Read every value below as a machine-learned estimate of what the stated method would give, not as a calculation or measurement. Some random noise has been added.

Next is the Cr(110)/Ta2O5(111) (B-type pentoxide structure) interface with an amount of Cl equivalent to 1/2 ML (remark: not checked against measurements), where estimated r2SCAN puts the relaxed work of separation (impurity left on the energetically preferred surface) at 0.1 J/m².
For the relaxed adhesion energy (work per area to split the interface, minimized over which surface keeps the impurity) for NiAl(110) in contact with Si-ended FeSi-type CoSi(111) across an interface containing O at 2/3 monolayer coverage (remark: not checked against measurements), the estimated r2SCAN value is 1.2 J/m2.
Question: For Zr on a host lattice site adjacent to substitutional As in Ge (Fd-3m), what is the binding energy (cost of moving the two defects far apart, all species neutral) in estimated HSE06? Answer: 1.2 eV.
Estimated r2SCAN | a single vanadium interstitial placed at the Hf3Ge2 (U3Si2 type)-on-Si(001) interface (remark: an idealized interface) | segregation energy (energy change on moving the dopant from inside the semiconductor to its most stable interface site) | about -2.4 eV
For the work of adhesion (energy per area to part the interface into relaxed surfaces, leaving the impurity where the energy is lower) of an interface holding Zr impurities at 1.2e15 cm⁻² between Au(111) and B-type pentoxide-type Nb2O5(111) (remark: not checked against measurements), estimated r2SCAN yields 2.70 J/m2.
The value we adopt for the estimated r2SCAN separation energy per unit area (after relaxation, impurity kept on the side that minimizes the energy) of the CoAl(110)-on-C54-type TiSi2(111) interface carrying an amount of F equivalent to 1/3 ML (remark: not checked against measurements) is about 1.75 J/m2.
For interstitial Nb at the boundary between SiGe(110) and a film of Cr3Si (remark: an idealized interface), the estimated r2SCAN segregation energy (final minus initial energy as the dopant leaves the semiconductor interior for the best interface site) is about -3.11 eV.
The entry for an overlayer of Co(0001) on CeO2(111) (fluorite structure) with an amount of F equivalent to 2/3 ML at the buried interface (remark: this method failed a lab check: a work of adhesion's change between two substrates) records the estimated r2SCAN+rVV10 relaxed separation work as 0.9 J/m².
System: a pair of adjacent defects in Si comprising substitutional La on the Si site and substitutional Co on the Si site; functional: estimated HSE06; pair binding energy (neutral charge states, negative if unbound): 2.0 eV.
